These calculated values have been blurred a little, so none is exact

monoclinic HfO2, La–Sn defect pair (LaHf–SnHf) by approximate DFT-HSE06 => pairing energy ((La_Hf-Sn_Hf)^3- from La_Hf^- + Sn_Hf^2-, > 0 is attractive) 0.38 eV
α-Al2O3 in R-3c, Ca on Al's site next to F on O's site by approximate DFT-HSE06 => pairing energy ((Ca_Al-F_O)^+ from Ca_Al^0 + F_O^+, > 0 is attractive) 0.99 eV
wurtzite AlN in P63mc, No. 186, Si–vacancy defect pair (SiAl–VN) by approximate DFT-HSE06 (remark: Si_Al–v_N(-4) may not be converged) => pairing energy ((Si_Al-V_N)^4- from Si_Al^- + V_N^2- + e⁻, > 0 is attractive) 2.33 eV
ZB AsGa, Ga–Sn defect pair (GaAs–SnGa) by approximate DFT-HSE06 (remark: Ga_As–Sn_Ga(0) can rearrange into a lower defect) => pairing energy ((Ga_As-Sn_Ga)^0 from Ga_As^- + Sn_Ga^+, > 0 is attractive) 0.77 eV
zinc blende AlAs, interstitial H diffusion, singly positive by approximate DFT-r2SCAN => 3D migration barrier 0.96 eV
bixbyite O3Y2, interstitial Ar diffusion, net charge 0 by approximate DFT-HSE06 => 3D migration barrier 1.38 eV
rhombohedral LaAlO3 in R-3c, Hf on Al's site next to a vacancy of La by approximate DFT-HSE06 (remark: the host may rearrange around Hf_Al–v_La(0)) => acceptor ionization energy (0/-) 0.06 eV
wurtzite GaN in P63mc, No. 186, C–Ca defect pair (CGa–CaGa) by approximate DFT-HSE06 => pairing energy ((C_Ga-Ca_Ga)^+ from C_Ga^+ + Ca_Ga^0, > 0 is attractive) 1.87 eV
beta-Ga2O3, Ca–Li defect pair (Ca_Ga–Li_i) by approximate DFT-HSE06 => (+/0) thermodynamic transition level above the valence band edge 0.26 eV
orthorhombic N2OSi2 in Cmc21, No. 36, O–O defect pair (ON–ON) by approximate DFT-HSE06 (remark: the host may rearrange around O_N–O_N(0)) => (2+/0) thermodynamic transition level above the valence band edge 3.1 eV
SiC in P63mc, Ar migration by the interstitial mechanism, 4H, charge 0 by approximate DFT-r2SCAN (remark: At the highest saddle the closed shell isn't the lowest electronic state) => migration barrier in the (0 0 1) plane 2.68 eV
monoclinic O2Zr, Si–H defect pair (Si_Zr–H_i) by approximate DFT-HSE06 => pairing energy ((Si_Zr-H_i)^+ from Si_Zr^0 + H_i^+, > 0 is attractive) 0.4 eV
monoclinic ordered Hf0.5Zr0.5O2 in Pc, No. 7, Si–vacancy defect pair (SiHf–VO), ordered alloy by approximate DFT-HSE06 => pairing energy ((Si_Hf-V_O)^2+ from Si_Hf^0 + V_O^2+, > 0 is attractive) 1.53 eV
tetragonal HfO4Si in I41/amd, No. 141, vacancy–H defect pair (V_Hf–H_i) by approximate DFT-HSE06 => pairing energy (neutral pair from neutral constituents, > 0 is attractive) 6.43 eV
2H-MoS2 in P63/mmc, No. 194, Ta–vacancy defect pair (TaMo–VMo) by approximate DFT-HSE06 (remark: Ta_Mo–v_Mo(-3) may not be converged) => pairing energy ((Ta_Mo-V_Mo)^3- from Ta_Mo^- + V_Mo^2-, > 0 is attractive) -0.81 eV
Si in Fd-3m, C migration by the vacancy mechanism, diamond-cubic, on Si's site, paired with a vacancy of Si, charge -1, unpaired electrons: 1 by approximate DFT-r2SCAN => 3D migration barrier 3.27 eV
rutile (O2Ti), F–Nb defect pair (FO–NbTi) by approximate DFT-HSE06 (remark: sensitive to the host's soft mode) => pairing energy ((F_O-Nb_Ti)^2+ from F_O^+ + Nb_Ti^+, > 0 is attractive) -0.19 eV
BN in F-43m, O on N's site next to a vacancy of B by approximate DFT-HSE06 => (-/2-) thermodynamic transition level above the valence band edge 3.3 eV
Si3N4 in P63/m, Sb migration by the interstitial mechanism, β-phase, charge +1 by approximate DFT-r2SCAN => migration energy (E_m) parallel to [0 0 1] 0.22 eV
rutile GeO2, Ga–Si defect pair (GaGe–SiGe) by approximate DFT-HSE06 => pairing energy ((Ga_Ge-Si_Ge)^- from Ga_Ge^- + Si_Ge^0, > 0 is attractive) 0 eV
bulk 2H-Se2W, interstitial Zn diffusion, doubly positive by approximate DFT-r2SCAN => migration barrier in the (0 0 1) plane 0.63 eV
monoclinic indium gallium zinc oxide InGaZnO4 in P2/m, No. 10, Hf–W defect pair (HfIn–WIn), ordered alloy by approximate DFT-HSE06 => pairing energy (neutral pair from neutral constituents, > 0 is attractive) -0.03 eV
MgO in Fm-3m, Pt migration by the interstitial mechanism, rock-salt, charge 0 by approximate DFT-r2SCAN => 3D migration barrier 0.86 eV
2H-S2W in P63/mmc, No. 194, vacancy–vacancy defect pair (VS–VS) by approximate DFT-HSE06 => acceptor ionization energy (0/-) 1.25 eV
α-quartz SiO2 in P3221, Ga on Si's site next to interstitial K by approximate DFT-HSE06 (remark: the host may rearrange around Ga_Si–K_i(-2); some electrons of Ga_Si–K_i(-2) may be the host's own) => (0/2-) thermodynamic transition level below the conduction band edge 0.26 eV
zinc blende GaP, diffusion of Ga-site Al via Ga vacancies, triply negative by approximate DFT-HSE06 => 3D migration barrier 1.54 eV
bixbyite In2O3, Ga–Mo defect pair (GaIn–MoIn) by approximate DFT-HSE06 => pairing energy ((Ga_In-Mo_In)^3+ from Ga_In^0 + Mo_In^3+, > 0 is attractive) 0.4 eV
cubic O3Sc2, F–H defect pair (F_O–H_i) by approximate DFT-HSE06 => pairing energy ((F_O-H_i)^0 from F_O^+ + H_i^-, > 0 is attractive) 0.22 eV
rutile O2Sn, Al–In defect pair (AlSn–InSn) by approximate DFT-HSE06 (remark: Al_Sn–In_Sn(+2) can rearrange into a lower defect; the host may rearrange around Al_Sn–In_Sn(+2); the host may rearrange around Al_Sn–In_Sn(+1)) => (2+/+) thermodynamic transition level above the valence band edge -0.22 eV
alpha-SnO in P4/nmm, Ga on Sn's site next to Na on Sn's site by approximate DFT-HSE06 => pairing energy ((Ga_Sn-Na_Sn)^2- from Ga_Sn^- + Na_Sn^-, > 0 is attractive) 0.08 eV
wurtzite ZnO in P63mc, Al on Zn's site next to Sn on Zn's site by approximate DFT-HSE06 => pairing energy (neutral pair from neutral constituents, > 0 is attractive) 0.31 eV